Surrogate-model predictions for possibly hypothetical materials:

Cu1 Fe1 O5 Rh1 Sc1 (No. 160)
functional: ML-HSE06 hybrid DFT
predicted band-gap energy: 1.91 eV